## Gd2CuGe3O10 in P4/n
ML-DFT-r2SCAN results
r2SCAN-calculated ε_inf: 3.9